ML-r²SCAN+rVV10 predicts that the cubic NaBr(100)/tetragonal MnGa(001) interface (remark: this method failed a lab check) has a work of interfacial separation of 0.57 J/m2.

ML-r²SCAN+rVV10 predicts that the Cu3Au-type PaIr₃(111)/spinel ZnRh₂O₄(110) interface, fit 2 (remark: this method failed a lab check) has a work of interfacial separation of 3.56 J/m2.

ML-r²SCAN+rVV10 gives the hexagonal YB₂(101̄1)/monoclinic Ba₃As₁₄(010) interface (remark: this method failed a lab check) a work of interfacial separation of 1.58 J/m2.

ML-r²SCAN+rVV10 predicts that the fluorite-type HgF₂(100)/mullite-type Bi₂Al₄O₉(010) interface (remark: this method failed a lab check) has a work of interfacial separation of 0.97 J/m2.

ML-r²SCAN+rVV10 gives the cubic TiC(100)/orthorhombic HfTe₅(021) interface (remark: this method failed a lab check) a work of interfacial separation of 0.47 J/m2.

ML-r²SCAN+rVV10 gives R-3m CaCN2(01-12) on P-4m2 AlInP2(100) [zincblende (110)] (remark: this method failed a lab check) a work of interfacial separation of 0.95 J/m2.

ML-r²SCAN+rVV10 gives the rock-salt NdSb(100)/tetragonal TaMoN(001) interface (remark: this method failed a lab check) a work of interfacial separation of 1.11 J/m2.

ML-r²SCAN+rVV10 predicts that the orthorhombic Ag₂SeO₄(001)/tetragonal Ca₄As₂O(001) interface (remark: this method failed a lab check) has a work of interfacial separation of 1.59 J/m2.

ML-r²SCAN+rVV10 predicts that the body-centered tetragonal In(101)/orthorhombic Nb₃B₄(001) interface (remark: this method failed a lab check) has a work of interfacial separation of 3.02 J/m2.

ML-r²SCAN+rVV10 gives the fcc Cu(100)/paraelectric BaAl₂O₄(0001) interface (remark: this method failed a lab check) a work of interfacial separation of 1.23 J/m2.

ML-r²SCAN+rVV10 gives P-4m2 AlGaAs2(001) [zincblende (100)] on F-43m InAs(110) (remark: this method failed a lab check) a work of interfacial separation of 0.74 J/m2.

ML-r²SCAN+rVV10 predicts that the hcp Tl(0001)/tetragonal Sr₂TiO₄(001) interface (remark: this method failed a lab check) has a work of interfacial separation of 0.54 J/m2.

ML-r²SCAN+rVV10 predicts that the rhombohedral MoS₂(0001)/hexagonal LiO(0001) interface (remark: this method failed a lab check) has a work of interfacial separation of 0.40 J/m2.

ML-r²SCAN+rVV10 predicts that the tetragonal NaMgAs(001)/SiO₂(101) (P4₁2₁2) interface (remark: this method failed a lab check) has a work of interfacial separation of 1.36 J/m2.

ML-r²SCAN+rVV10 gives P2/c InTaO4(110) on Fm-3m Cu(110), fit 3 (remark: this method failed a lab check) a work of interfacial separation of 1.62 J/m2.

ML-r²SCAN+rVV10 predicts that the cubic PbTe(111)/cubic GaSb(111)A interface, fit 2 (remark: this method failed a lab check) has a work of interfacial separation of 0.67 J/m2.

ML-r²SCAN+rVV10 predicts that P63/mmc BaNiO3(10-10) on R-3c Al6Ge5(11-20) (remark: this method failed a lab check) has a work of interfacial separation of 2.26 J/m2.

ML-r²SCAN+rVV10 predicts that the orthorhombic Rh₂S₃(001)/cubic Fe(110) interface (remark: this method failed a lab check) has a work of interfacial separation of 3.29 J/m2.

ML-r²SCAN+rVV10 gives the hexagonal LiPd(101̄1)/paraelectric BaAl₂O₄(101̄0) interface, fit 2 (remark: this method failed a lab check) a work of interfacial separation of 1.80 J/m2.

ML-r²SCAN+rVV10 predicts that Fm-3m TiN(100) on R-3c AlF3(01-12) (remark: this method failed a lab check) has a work of interfacial separation of 0.52 J/m2.

ML-r²SCAN+rVV10 predicts that Fd-3m YIr2(111) on P41212 TeO2(101) (remark: this method failed a lab check) has a work of interfacial separation of 3.65 J/m2.

ML-r²SCAN+rVV10 predicts that the trigonal MgCl₂(0001)/hexagonal Mg₃BN₃(101̄0) interface (remark: this method failed a lab check) has a work of interfacial separation of 0.25 J/m2.

ML-r²SCAN+rVV10 predicts that the δ-NbN(100)/hexagonal AgCoO₂(0001) interface (remark: this method failed a lab check) has a work of interfacial separation of 1.69 J/m2.

ML-r²SCAN+rVV10 gives Fm-3m LaSb(100) on I4/m Ti5Te4(110), fit 2 (remark: this method failed a lab check) a work of interfacial separation of 0.66 J/m2.